Learned estimates of DFT results:

ML-r²SCAN+rVV10, without spin-orbit coupling, over all directions run on ZrSnSe3 [R-3] finished: mean electron mass = 0.86 m_e
ML-HSE06 + SOC run on GaAs–In0.1875Ga0.8125As0.0625P0.9375 heterointerface, pseudomorphic on Ge(110) (remark: this method failed a lab check) finished: electron barrier from the first layer into the second = 0.21 eV
ML-r²SCAN run on LuB2NaO6 [P-1, triclinic] finished: estimated band gap = 4.45 eV
ML-r²SCAN with hybrid band edges run on InAs–amorphous Tm0.9Ta0.1O1.6 interface (remark: a learned potential made the glass; this method failed a lab check; 4f levels left out) finished: electron barrier = 3.33 eV
ML-r²SCAN+rVV10 with HSE06 band edges run on CaSO4 (001)/AlSb (100) stack finished: valence offset (film less substrate) = -4.71 eV
ML-r²SCAN run on FrBiTe2(1 0 0) [Fd-3m, cubic] finished: surface energy = 0.17 J/m2
ML-r²SCAN+rVV10 with HSE06 band edges run on CdZnSe2 [I-42d, tetragonal], Mg_Zn defect (remark: further charges may be stable) finished: transition level above valence band (0/-1) = 2.58 eV
ML-r²SCAN with HSE06 band edges run on SnO2 [P42/mnm], Tm on Sn's site (remark: further charges may be stable; 4f levels left out) finished: transition level above valence band (0/-1) = 0.69 eV
ML-r²SCAN with HSE06 band edges run on y-yttrium pyrosilicate, Sr_Y defect, in the growth that favours it most (remark: further charges may be stable) finished: formation energy with Fermi level in mid gap = -0.01 eV
ML-r²SCAN run on Ta2PtC [R-3m, rhombohedral] finished: shear modulus = 95 GPa
ML-DD-RSH-CAM run on CdGaPS [R3m, rhombohedral], P_S defect (remark: further charges may be stable) finished: transition level above valence band (0/-1) = 0.64 eV
ML-r²SCAN run on GdMg12Cr2AsO18 [I41/a] finished: hole mass = 8.1 m_e